a-ZrO2-SiO2 (molar ratio 55:45) was studied in ML-r2SCAN+rVV10 (remark: a learned potential made the glass), where its dens. equals 4.0 g cm⁻³.
Within ML-r2SCAN+rVV10, amorphous TiO2/HfO2-doped ZrO2 (5 mol% TiO2 and 4 mol% HfO2) (remark: a learned potential made the glass) is found to have a dens. of 5.6 g cm⁻³.